Estimates, from a fitted model

# ML-estimated highest zone-centre phonon frequency [cm⁻¹]; ML-estimated hardness [gigapascals]
In2 O8 Os1 Tm2 | 758, 10.8
Er4 Ga3 Se16 | 264, 2.63
C1 Ca1 S3 | 1129, 1.38
F4 O1 Rb1 V1 | 1039, 1.88
Ge1 O5 Sn1 Sr1 | 861, 5.9
CuTi1.58Fe0.42S4 | 393, 3.22
InSb0.17As0.83 | 220, 3.37
Cd0.8Zn2.2WN4 | 891, 7.9
Ag3 Al3 Cd8 Se12 Te2 | 366, 1.62
Cu3 O18 Rb3 Re3 W1 | 1039, 4.13
Pb0.72Sn0.28Te | 36.0, 0.385
Bi3 Cs2 | 137, 0.92
Ba1 Cr1 La1 O4 | 654, 8.3
Cs1 Fe2 H13 Ni4 | 1885, 2.92
Al9 Ba2 C11 Ho3 Pd1 | 837, 8.9
As7 Fe4 In3 Sr2 | 265, 3.41
Rb12AlAs5 | 263, 0.91
Rb2NaY0.99Cr0.01Cl6 | 287, 0.80
Sr0.8Mg0.2CO3 | 1559, 3.22
CaMo0.51W0.49O4 | 923, 3.84
tetragonal Sn0.97Ge0.03 (I41/amd) | 143, 0.376
Ca3 Mo3 O21 Sc2 Sr6 | 805, 7.0
cubic In3 N2 Sb1 (F-43m) | 501, 3.89
Cd1 S6 W1 Zn2 | 470, 3.10